Machine-learning estimates, not calculations

cubic RuAl(110) on C-type Lu₂O₃(110) / ML-r2SCAN+rVV10 (remark: this method failed a lab check: work of separation) / ideal work of separation: 1.44 J m⁻²
hexagonal GaS(0001) on tetragonal Cu₂CdSiTe₄(001) / ML-r2SCAN+rVV10 / ideal work of separation: 0.26 J m⁻²